compound & theory & remark & result \\
\hline
Hg0.375Zn0.625S/Si0.75Ge0.25 on Ge(110) & ML-HSE06 with spin–orbit coupling & this method failed a lab check & valence band offset (Hg$_{0.375}$Zn$_{0.625}$S relative to Si$_{0.75}$Ge$_{0.25}$) -1.10 eV \\
InP/In$_{0.25}$Al$_{0.75}$As, coherently strained to (110)-oriented In$_{0.25}$Ga$_{0.75}$As & ML-HSE06 with spin–orbit coupling & this method failed a lab check & valence band offset (InP relative to In$_{0.25}$Al$_{0.75}$As) 0.05 eV \\
In0.9375Al0.0625As0.875Sb0.125/Zn0.75Cd0.25Te on GaSb(001) & ML-HSE06 with spin–orbit coupling & this method failed a lab check & valence band offset (In$_{0.9375}$Al$_{0.0625}$As$_{0.875}$Sb$_{0.125}$ relative to Zn$_{0.75}$Cd$_{0.25}$Te) 0.15 eV \\
Ge0.875Sn0.125/AlAs on GaAs(001) & ML-HSE06 with spin–orbit coupling & this method failed a lab check & valence band offset (Ge$_{0.875}$Sn$_{0.125}$ relative to AlAs) 1.48 eV \\
Al$_{0.1875}$Ga$_{0.8125}$As$_{0.5625}$Sb$_{0.4375}$/ZnS$_{0.5}$Se$_{0.4375}$Te$_{0.0625}$, coherently strained to (001)-oriented GaAs & ML-HSE06 with spin–orbit coupling & this method failed a lab check & valence band offset (Al$_{0.1875}$Ga$_{0.8125}$As$_{0.5625}$Sb$_{0.4375}$ relative to ZnS$_{0.5}$Se$_{0.4375}$Te$_{0.0625}$) 1.48 eV \\
In$_{0.125}$Ga$_{0.875}$As/Zn$_{0.5}$Mg$_{0.5}$Se$_{0.125}$Te$_{0.875}$, coherently strained to (110)-oriented CdSe & ML-HSE06 with spin–orbit coupling & this method failed a lab check & valence band offset (In$_{0.125}$Ga$_{0.875}$As relative to Zn$_{0.5}$Mg$_{0.5}$Se$_{0.125}$Te$_{0.875}$) 0.70 eV \\
In$_{0.5625}$Ga$_{0.4375}$As/Zn$_{0.9375}$Mg$_{0.0625}$Se, coherently strained to (001)-oriented GaAs & ML-HSE06 with spin–orbit coupling & this method failed a lab check & valence band offset (In$_{0.5625}$Ga$_{0.4375}$As relative to Zn$_{0.9375}$Mg$_{0.0625}$Se) 1.15 eV \\
Si$_{0.1875}$Ge$_{0.6875}$Sn$_{0.125}$/Si$_{0.25}$Ge$_{0.75}$, coherently strained to (001)-oriented Ge & ML-HSE06 with spin–orbit coupling & this method failed a lab check & valence band offset (Si$_{0.1875}$Ge$_{0.6875}$Sn$_{0.125}$ relative to Si$_{0.25}$Ge$_{0.75}$) 0.24 eV \\
MgS/Zn$_{0.75}$Cd$_{0.25}$Se, coherently strained to (001)-oriented GaAs & ML-HSE06 with spin–orbit coupling & this method failed a lab check & valence band offset (MgS relative to Zn$_{0.75}$Cd$_{0.25}$Se) -1.73 eV \\
Si$_{0.59375}$Ge$_{0.40625}$/Si$_{0.65625}$Ge$_{0.34375}$, coherently strained to (001)-oriented GaAs & ML-HSE06 with spin–orbit coupling & this method failed a lab check & valence band offset (Si$_{0.59375}$Ge$_{0.40625}$ relative to Si$_{0.65625}$Ge$_{0.34375}$) 0.04 eV \\
In$_{0.1875}$Al$_{0.75}$Ga$_{0.0625}$As$_{0.1875}$P$_{0.8125}$/GaAs, coherently strained to (001)-oriented In$_{0.625}$Ga$_{0.375}$P & ML-HSE06 with spin–orbit coupling & this method failed a lab check & valence band offset (In$_{0.1875}$Al$_{0.75}$Ga$_{0.0625}$As$_{0.1875}$P$_{0.8125}$ relative to GaAs) -0.71 eV \\
In$_{0.625}$Al$_{0.375}$P/In$_{0.125}$Ga$_{0.875}$As, coherently strained to (001)-oriented GaAs & ML-HSE06 with spin–orbit coupling & this method failed a lab check & valence band offset (In$_{0.625}$Al$_{0.375}$P relative to In$_{0.125}$Ga$_{0.875}$As) -0.67 eV \\
In$_{0.625}$Al$_{0.0625}$Ga$_{0.3125}$As/In$_{0.0625}$Ga$_{0.9375}$As$_{0.3125}$Sb$_{0.6875}$, coherently strained to (001)-oriented GaSb & ML-HSE06 with spin–orbit coupling & this method failed a lab check & valence band offset (In$_{0.625}$Al$_{0.0625}$Ga$_{0.3125}$As relative to In$_{0.0625}$Ga$_{0.9375}$As$_{0.3125}$Sb$_{0.6875}$) -0.40 eV \\
Al$_{0.375}$Ga$_{0.625}$As$_{0.875}$Sb$_{0.125}$/Si, coherently strained to (001)-oriented Si & ML-HSE06 with spin–orbit coupling & this method failed a lab check & valence band offset (Al$_{0.375}$Ga$_{0.625}$As$_{0.875}$Sb$_{0.125}$ relative to Si) 0.56 eV \\
GaAs/In$_{0.375}$Al$_{0.625}$As, coherently strained to (110)-oriented GaAs & ML-HSE06 with spin–orbit coupling & this method failed a lab check & valence band offset (GaAs relative to In$_{0.375}$Al$_{0.625}$As) 0.14 eV \\
In$_{0.3125}$Ga$_{0.6875}$As$_{0.3125}$Sb$_{0.6875}$/In$_{0.375}$Ga$_{0.625}$As$_{0.5}$Sb$_{0.5}$, coherently strained to (001)-oriented InAs & ML-HSE06 with spin–orbit coupling & this method failed a lab check & valence band offset (In$_{0.3125}$Ga$_{0.6875}$As$_{0.3125}$Sb$_{0.6875}$ relative to In$_{0.375}$Ga$_{0.625}$As$_{0.5}$Sb$_{0.5}$) 0.12 eV \\
In$_{0.375}$Ga$_{0.625}$As/AlAs, coherently strained to (110)-oriented Ge & ML-HSE06 with spin–orbit coupling & this method failed a lab check & valence band offset (In$_{0.375}$Ga$_{0.625}$As relative to AlAs) 0.77 eV \\
AlAs/In$_{0.0625}$Al$_{0.9375}$As, coherently strained to (001)-oriented GaAs & ML-HSE06 with spin–orbit coupling & this method failed a lab check & valence band offset (AlAs relative to In$_{0.0625}$Al$_{0.9375}$As) -0.07 eV \\
CdTe/Hg0.125Mg0.875Se0.375Te0.625 on CdTe(110) & ML-HSE06 with spin–orbit coupling & this method failed a lab check & valence band offset (CdTe relative to Hg$_{0.125}$Mg$_{0.875}$Se$_{0.375}$Te$_{0.625}$) 0.55 eV \\
CdSe/In$_{0.25}$Al$_{0.0625}$Ga$_{0.6875}$As$_{0.1875}$Sb$_{0.8125}$, coherently strained to (110)-oriented InAs & ML-HSE06 with spin–orbit coupling & this method failed a lab check & valence band offset (CdSe relative to In$_{0.25}$Al$_{0.0625}$Ga$_{0.6875}$As$_{0.1875}$Sb$_{0.8125}$) -1.42 eV \\
GaAs/Hg0.125Zn0.125Mg0.75S on Ge(001) & ML-HSE06 with spin–orbit coupling & this method failed a lab check & valence band offset (GaAs relative to Hg$_{0.125}$Zn$_{0.125}$Mg$_{0.75}$S) 1.97 eV \\
In$_{0.625}$Ga$_{0.375}$As/In$_{0.25}$Al$_{0.75}$As, coherently strained to (110)-oriented InP & ML-HSE06 with spin–orbit coupling & this method failed a lab check & valence band offset (In$_{0.625}$Ga$_{0.375}$As relative to In$_{0.25}$Al$_{0.75}$As) 0.36 eV \\
In$_{0.1875}$Ga$_{0.8125}$As/In$_{0.25}$Ga$_{0.75}$As$_{0.4375}$P$_{0.5625}$, coherently strained to (001)-oriented GaAs & ML-HSE06 with spin–orbit coupling & this method failed a lab check & valence band offset (In$_{0.1875}$Ga$_{0.8125}$As relative to In$_{0.25}$Ga$_{0.75}$As$_{0.4375}$P$_{0.5625}$) 0.30 eV \\
Zn$_{0.75}$Mg$_{0.25}$Se$_{0.25}$Te$_{0.75}$/GaAs$_{0.75}$Sb$_{0.25}$, coherently strained to (001)-oriented InP & ML-HSE06 with spin–orbit coupling & this method failed a lab check & valence band offset (Zn$_{0.75}$Mg$_{0.25}$Se$_{0.25}$Te$_{0.75}$ relative to GaAs$_{0.75}$Sb$_{0.25}$) -0.57 eV \\
Si0.8125Ge0.1875/Si0.15625Ge0.84375 on InP(001) & ML-HSE06 with spin–orbit coupling & this method failed a lab check & valence band offset (Si$_{0.8125}$Ge$_{0.1875}$ relative to Si$_{0.15625}$Ge$_{0.84375}$) -0.34 eV \\
Si$_{0.96875}$Sn$_{0.03125}$/Si$_{0.875}$Ge$_{0.125}$, coherently strained to (001)-oriented Ge & ML-HSE06 with spin–orbit coupling & this method failed a lab check & valence band offset (Si$_{0.96875}$Sn$_{0.03125}$ relative to Si$_{0.875}$Ge$_{0.125}$) -0.03 eV \\
Si$_{0.0625}$Ge$_{0.9375}$/GaAs, coherently strained to (001)-oriented Si$_{0.75}$Ge$_{0.25}$ & ML-HSE06 with spin–orbit coupling & this method failed a lab check & valence band offset (Si$_{0.0625}$Ge$_{0.9375}$ relative to GaAs) 0.52 eV \\
AlAs/Si$_{0.46875}$Ge$_{0.40625}$Sn$_{0.125}$, coherently strained to (110)-oriented Ge & ML-HSE06 with spin–orbit coupling & this method failed a lab check & valence band offset (AlAs relative to Si$_{0.46875}$Ge$_{0.40625}$Sn$_{0.125}$) -1.04 eV \\
AlSb/Hg$_{0.1875}$Zn$_{0.8125}$Se$_{0.0625}$Te$_{0.9375}$, coherently strained to (110)-oriented CdSe$_{0.75}$Te$_{0.25}$ & ML-HSE06 with spin–orbit coupling & this method failed a lab check & valence band offset (AlSb relative to Hg$_{0.1875}$Zn$_{0.8125}$Se$_{0.0625}$Te$_{0.9375}$) 0.27 eV \\
Al$_{0.8125}$Ga$_{0.1875}$As/GaAs, coherently strained to (001)-oriented AlAs & ML-HSE06 with spin–orbit coupling & this method failed a lab check & valence band offset (Al$_{0.8125}$Ga$_{0.1875}$As relative to GaAs) -0.49 eV \\
Al$_{0.1875}$Ga$_{0.8125}$As/Al$_{0.0625}$Ga$_{0.9375}$As, coherently strained to (001)-oriented GaAs & ML-HSE06 with spin–orbit coupling & this method failed a lab check & valence band offset (Al$_{0.1875}$Ga$_{0.8125}$As relative to Al$_{0.0625}$Ga$_{0.9375}$As) -0.07 eV \\
AlAs$_{0.875}$Sb$_{0.125}$/In$_{0.6875}$Ga$_{0.3125}$As$_{0.5625}$Sb$_{0.4375}$, coherently strained to (110)-oriented GaSb & ML-HSE06 with spin–orbit coupling & this method failed a lab check & valence band offset (AlAs$_{0.875}$Sb$_{0.125}$ relative to In$_{0.6875}$Ga$_{0.3125}$As$_{0.5625}$Sb$_{0.4375}$) -0.47 eV \\